Surrogate-model predictions

At the estimated r²SCAN+rVV10 level, Co₂MnSi(111) (Fm3̄m) deposited on CuS(0001) (P6₃/mmc) shows a work of separation of 3.58 J/m².
According to estimated r²SCAN+rVV10, Al(110) (Fm3̄m) deposited on CdSnP₂(100) (I4̄2d) (remark: this method failed a lab check: work of separation) has a work of separation of 1.2 J/m².
At the estimated r²SCAN+rVV10 level, TiAl₃(112) (I4/mmm) deposited on WO₃(001) (P4/nmm) (remark: this method failed a lab check: work of separation) shows a work of separation of 2.14 J/m².
At the estimated r²SCAN+rVV10 level, Ir(110) (Fm3̄m) deposited on Ba₂OTe(001) (P4/nmm) (remark: this method failed a lab check: work of separation) shows a work of separation of 1.48 J/m².